| Crystal | Symmetry | System | Theory | Remark | Result |
|---|---|---|---|---|---|
| Sr0.59Hf0.41O1.41 glass | - | - | ML-r2SCAN with HSE06's shift | a learned potential made the glass; this method failed a lab check | predicted Tauc gap 5.03 eV |
| CuPd(110) on SiC(110) (zinc blende structure) | - | - | ML-r2SCAN+rVV10 | this method failed a lab check | work of separation 3.21 J/m² |
| rhombohedral Mg3In2S6 | R3, rhombohedral | - | ML-DFT-HSE06 | - | predicted band gap 2.86 eV |
| film of trigonal MgI2(01-11) on fcc Cu(111) | - | - | ML-r2SCAN+rVV10 | this method failed a lab check | work of separation 0.91 J/m² |
| cubic Mo3Si(110)/orthorhombic Sr2Si(100) | - | - | ML-r2SCAN+rVV10 with HSE06 band edges | this method failed a lab check | electron barrier 0.07 eV |
| a-SiO2/(Nd,U)Ox/a-HfO2 (interlayer with Nd:U = 50:50 and 3.6×10¹⁴ cations cm⁻²) | - | - | ML-DFT-r2SCAN | a learned potential made the glass; this method failed a lab check; the HfO2 is largely crystalline | threshold shift -0.281 V |
| Al0.98Ba0.02O1.49 glass | - | - | ML-DFT-r2SCAN | a learned potential made the glass | static dielectric constant 8.6 |
| Bi0.18Sb0.17Te0.56Se0.09 glass | - | - | ML-DFT-r2SCAN | a learned potential made the glass | static dielectric constant 40.0 |
| orthorhombic K2CdTe2 | Ibam, orthorhombic | (0 1 0)-oriented surface | an ML model of the study of adsorption in HSE06 (starting from r2SCAN's structures) | - | adsorption energy of CH3 by HSE06 2.12 eV |
| monoclinic TeTcO4 | Cc, monoclinic | - | ML-DFT-HSE06 | - | electronic permittivity 6.13 |
| film of tetragonal TiAl(110) on wurtz-stannite Cu2HgSiSe4(010) | - | - | ML-r2SCAN+rVV10 | this method failed a lab check | work of separation 1.69 J/m² |
| trigonal Ti3Hg2B4 | P-3m1, trigonal | (0001)-oriented surface | ML-DFT-PBEsol | - | work function 4.58 eV |
| monoclinic FeNb2O7 | C2/c, monoclinic | - | ML-DFT-HSE06 | - | predicted band gap 1.95 eV |
| single-layer MoS2 supported on CoSi2(111) | - | - | ML-r2SCAN+rVV10 with HSE06 band edges | this method failed a lab check | electron barrier 0.98 eV |
| cubic CdRh2S4 | Fd-3m, cubic | - | ML-DFT-HSE06 | - | predicted band gap 1.89 eV |
| hexagonal BaAg5(10-10)/cubic Na2S(111) | - | - | ML-r2SCAN+rVV10 with HSE06 band edges | this method failed a lab check | electron barrier 1.01 eV |
| film of orthorhombic SrCaSi(001) on hexagonal BN(0001) | - | - | ML-r2SCAN+rVV10 | this method failed a lab check | work of separation 0.30 J/m² |
| monoclinic strontium metaniobate | - | H_i center, in the growth environment that most promotes this defect | ML-r2SCAN with HSE06 band edges | further charges may be stable | formation energy with Fermi level in mid gap -0.52 eV |
| monoclinic TiSiO3 | C2/m, monoclinic | - | ML-r2SCAN+U and HSE06 | - | static dielectric constant 9.9 |
| cubic Nb3W5 | Im-3m, cubic | - | ML-DFT-r2SCAN | - | plasma frequency 7.45 eV |
| amorphous Al0.5Ta0.5O1.71N0.19 on GaSb | - | - | ML-r2SCAN with hybrid band edges | a learned potential made the glass; this method failed a lab check | electron barrier 1.58 eV |
| H26C15N2O6F15 | P21/c | (010) surface, from the bulk band edges | ML-r2SCAN+rVV10 | - | ionization energy 6.47 eV |
| triclinic La36W5BiO72 | P-1, triclinic | - | ML-DFT-HSE06 | - | predicted band gap 0.23 eV |
| monoclinic Pt2GeS6 | P2/m, monoclinic | - | ML-DFT-HSE06 | - | predicted band gap 1.80 eV |